Surrogate-model predictions

Formula, Method, Remark, Result
niobium ditelluride (10-1) on ruthenium(0001), estimated r2SCAN+rVV10, -, ideal work of separation (W_sep) 1.81 J/m^2
molybdenum disilicide (101) on nickel monoboride (110), estimated r2SCAN+rVV10, -, ideal work of separation (W_sep) 3.39 J/m^2
NiAl(110) on CaWO4(001) (scheelite structure), estimated r2SCAN+rVV10, this method failed a lab check: a work of adhesion's change between two substrates, separation work 0.48 J/m^2
bismuth triiodide (01-12) on sodium lutetium sulfide (10-14), estimated r2SCAN+rVV10, -, ideal work of separation (W_sep) 0.44 J/m^2